{"formula": "CaMn₇O₂₄Y₈", "sg": "No. 12", "xc": "ML-r2SCAN+U", "shear modulus μ [GPa]": 77}
{"formula": "Na₂O₄RbV (101) surface", "sg": "No. 121", "xc": "ML-r²SCAN", "valence band maximum below the vacuum level [eV]": 4.71}